Neural-network predictions for real and hypothetical materials.

ML-r2SCAN+rVV10 gives KMgSb [P4/nmm] a hole effective mass of 0.7 m₀.

ML-r²SCAN predicts that Li5Ti7Os6 [P4/mmm] has an electrical resistivity at 300 K of 26 μΩ-cm.

ML-PBEsol predicts that Y2Ga3ScN6 [P1] (remark: without LO-TO splitting) has a maximum zone-center phonon frequency (no LO-TO splitting) of 689 cm-1.

ML-r2SCAN+rVV10 gives cubic Si(111) deposited on monoclinic In6S7(100) (remark: this method failed a lab check) a work of separation of 1.7 J m⁻².

ML-PBEsol predicts that MoFe3In6Si2 [Imm2] has a bulk elastic modulus of 108 GPa.

ML-r2SCAN+U and HSE06 gives Cu2MnO4 [C2/c] a high-frequency dielectric constant ε∞ of 7.1.

ML-r2SCAN+rVV10 gives Co(0001) on AlF3(10−10) (rhombohedral trifluoride structure) (remark: this method failed a lab check) a work of separation of 0.3 J m⁻².

ML-r2SCANh gives Ca4N2Te [Cmcm] (remark: without LO-TO splitting) a maximum zone-center phonon frequency (no LO-TO splitting) of 514 cm-1.

ML-r2SCAN+U predicts that the trirutile NiSb2O6 (100) surface has an ionization potential of 7.8 eV.

ML-r²SCAN gives the (10-2) surface of LaTe3 [P21/m] a specific surface energy of 0.2 J m⁻².

ML-r2SCAN with HSE06 band edges gives a CoGa3/AlGaN2(10-10) Schottky contact (remark: this method failed a lab check) an Ec − EF at the interface of 1.8 eV.

ML-r2SCAN and r2SCAN+rVV10 gives Rb2MgS3 [P-1] a total (electronic + ionic) dielectric constant of 6.4.

ML-r²SCAN predicts that the Br impurity in HCP Co at T = 400 K has a free energy of grain boundary segregation of -1.2 eV.

ML-r2SCAN with HSE06 band edges gives a Mo2S3/diamond(111) Schottky contact (remark: this method failed a lab check) an Ec − EF at the interface of 3.9 eV.

ML-r2SCAN with HSE06's shift gives amorphous La-Ga-O-N (cation ratio La:Ga = 59:41, N/(N+O) = 0.37) (remark: a learned potential made the glass; this method failed a lab check) a predicted Eg (Tauc) of 3.1 eV.

ML-r²SCAN gives BiAl2BO6 [C2/c] (remark: without LO-TO splitting) a maximum zone-center phonon frequency (no LO-TO splitting) of 1094 cm-1.

ML-r2SCAN+rVV10 with HSE06 band edges predicts that Ca(001) on BaF2(111) (fluorite structure) has an Ec − EF at the interface of 1.2 eV.

ML-r²SCAN gives the a-SiO2/a-HfO2 interface with La–Ra oxide interlayer (cation ratio 50:50) (remark: a learned potential made the glass; this method failed a lab check; the HfO2 is largely crystalline) a change in threshold voltage of -0.92 V.

ML-r²SCAN gives amorphous Mg56Si44 oxynitride with 21% N (remark: a learned potential made the glass) a formation energy of -2.5 eV atom⁻¹.

ML-PBEsol predicts that HfZr2C3 [C2/m] has a predicted band gap of 0.0 eV.

ML-r2SCAN+rVV10 gives amorphous InGaAlSnOx (In:Ga:Al:Sn = 62:17:13:8) (remark: a learned potential made the glass) a ρ of 6.2 g cm⁻³.

ML-r2SCAN+rVV10 with HSE06 band edges gives substitutional chlorine on the sulfur site in Zn2S3 [Pmn2_1] (remark: further charges may be stable) an acceptor level (0/-) above Ev of 1.4 eV.

ML-r²SCAN predicts that the ScBO3 (010) surface [C2/c] has an ionization potential of 7.1 eV.

ML-HSE06 gives C15H14F3P3O3 [P-1] a predicted band gap of 4.8 eV.